Estimates for ideal, clean interfaces

orthorhombic perovskite SrRuO3(100) grown on rhombohedral BiAlO3(11-20)
functional: estimated r2SCAN+rVV10
remark: this method failed a lab check: work of separation
work of separation (WoS): 3.4 J/m2

body-centered cubic Mo(110) grown on rhombohedral AgScO2(11-20)
functional: estimated r2SCAN+rVV10
remark: this method failed a lab check: work of separation
work of separation (WoS): 2.2 J/m2